Q: What does ML-DFT-r2SCAN give for tetragonal Zr12Sc5Al4Zn3Mo in I4/mmm, no. 139?
A: The ħω_p is 2.10 eV.